Surrogate-model predictions

ML-predicted r²SCAN+rVV10 gives Pm-3m Ti3InN(111) on Pm-3m Ti3AlN(110) a work of separation of 3.76 J/m². ML-predicted r²SCAN+rVV10 gives cubic PbTiO3 (110) covered by hexagonal CuScO2 (11-20) a work of separation of 1.58 J/m². ML-predicted r²SCAN+rVV10 gives P6/mmm TaB2(10-11) on I4/mmm TaNi2(112) a work of separation of 4.43 J/m². ML-predicted r²SCAN+rVV10 predicts that P63/mcm Hf5Ge3(10-10) on P6/mmm NbAu2(10-11) has a work of separation of 3.89 J/m².